Within ML-hybrid DFT (HSE06), CsMg(CO₃)F [P-62m] is found to have a high-frequency relative permittivity of 2.4. the titanium palladium carbide Ti₃PdC₂ [P6₃/mmc] was studied in ML-DFT (r2SCAN), where its shear modulus equals 80 GPa. Within an ML model of a dielectric-dependent hybrid with spin–orbit coupling, the SrSnO₃/BaTiₓGe₁₋ₓO₃ (x = 0.25) heterojunction grown on KTaO₃(001) (remark: this method failed a lab check) is found to have a CBO (BaTi₀.₂₅Ge₀.₇₅O₃ − SrSnO₃) of -0.5 eV. a ZrMo₂ contact to AlGaN₂(10-10) was studied in ML-r2SCAN with HSE06 band edges (remark: this method failed a lab check), where its n-type SBH equals 1.6 eV. Ba₂ZrO₄(001) (I4/mmm) with a Mg₂Ge(110) (Fm-3m) overlayer was studied in ML-r2SCAN+rVV10 with HSE06 band edges, where its VBO (Mg₂Ge − Ba₂ZrO₄) equals 3.7 eV. TiAl₃(112) (I4/mmm)/SiO₂(110) (I-42d), coincidence cell 2 was studied in ML-r2SCAN+rVV10 (remark: this method failed a lab check), where its work of separation per unit area equals 1.8 J m-2. The (010) surface of TiSn3O8 [Pmn21] (from the bulk band edges) was studied in ML-hybrid DFT (HSE06), where its ionization potential (IP) equals 8.9 eV. Within an ML model of a dielectric-dependent hybrid with spin–orbit coupling, β-Al0.25In0.25Ga1.5O3/β-Al0.75Ga1.25O3 on β-In0.25Ga1.75O3(−201) (remark: this method failed a lab check) is found to have a VBO (β-Al₀.₂₅In₀.₂₅Ga₁.₅O₃ − β-Al₀.₇₅Ga₁.₂₅O₃) of 0.1 eV. The (001) surface of Mo3B [P-4m2] was studied in ML-DFT (r2SCAN), where its E_vac − E_F equals 4.6 eV. Within ML-DFT (r2SCAN), La₂VCrNi₃ intermetallic [Cm] is found to have a B_0 of 80 GPa. amorphous B72P14Y14 oxide was studied in ML-r2SCAN with HSE06's shift (remark: a learned potential made the glass; this method failed a lab check), where its predicted E_g (Tauc) equals 7.1 eV. Within ML-r2SCAN+U, a neutral oxygen vacancy defect (Vac_O) in barium nickel oxide Ba₁₄Ni₇O₂₇ [Immm] (oxygen-rich environment) is found to have a defect formation energy of 0.1 eV. Within an ML model of a learned potential, non-crystalline Si–Al–La–O–N (25 at.% Si, 9 at.% Al, 3.4 at.% La, 50.7 at.% O and 11.9 at.% N) is found to have a dens. of 3.0 g/cm^3. Within ML-DFT (r2SCAN), non-crystalline Zr–Ta–Ge–O (14.4 at.% Zr, 11.9 at.% Ta, 5 at.% Ge and 68.7 at.% O) (remark: a learned potential made the glass) is found to have a total dielectric constant (electronic + ionic) of 18. the zirconium rhodium gold boride Zr₂Rh₂Au₃B₄ [Fmmm] was studied in ML-DFT (r2SCAN), where its B_0 equals 198 GPa. Within ML-DFT (r2SCAN), non-crystalline Si–Sr–O–N (26.1 at.% Si, 13.4 at.% Sr, 50.2 at.% O and 10.3 at.% N) (remark: a learned potential made the glass) is found to have a ΔE_f of -2.7 eV per atom. ZnS(110) (F-43m)/Ag₂MoO₄(111) (Fd-3m) was studied in ML-r2SCAN+rVV10 (remark: this method failed a lab check), where its work of separation per unit area equals 0.8 J m-2. Within ML-r2SCAN+rVV10, InGaAs₂(112) (P-4m2) [zincblende (110)]/BaTiO₃(100) (Amm2), coincidence cell 2 (remark: this method failed a lab check) is found to have a work of separation per unit area of 0.6 J m-2. amorphous Zr0.8Mg0.2O1.8 on Si was studied in ML-r2SCAN with hybrid band edges (remark: a learned potential made the glass; this method failed a lab check), where its conduction band offset (Zr₀.₈Mg₀.₂O₁.₈ minus Si) equals 1.3 eV. Within ML-DFT (r2SCAN), a (110)-oriented surface of Ba₃InAsP₂ [Pna2₁] is found to have an ionization potential (IP) of 3.0 eV. CsMgP [P63/mmc] was studied in ML-DFT (r2SCAN), where its clamped-ion permittivity ε_∞ computed with the r2SCAN functional equals 6.1. Within ML-DFT (r2SCAN), Ag2LaInO4 [Cmc21] (at 300 K) is found to have a lattice thermal conductivity without isotope scattering of 2.8 W/(m K). Within ML-DFT (r2SCAN), the barium nickel antimonide BaNiSb₂ [P-3m1] is found to have a B_0 of 56 GPa. Within ML-DFT (r2SCAN), the (101) surface of La3CBi [Pnma] is found to have an E_vac − E_F of 2.7 eV.